{"formula": "KTaO2", "sg": "P6_3/mmc, no. 194", "case": "paired K-on-Ta and Ta-on-K antisites, charge: 0", "xc": "ML-r²SCAN", "formation energy of a close antisite pair [eV]": 7.70}
{"formula": "Y6Si3O14", "sg": "P3, no. 143", "case": "paired Si-on-Y and Y-on-Si antisites, charge: 0", "xc": "ML-r²SCAN", "formation energy of a close antisite pair [eV]": 4.12}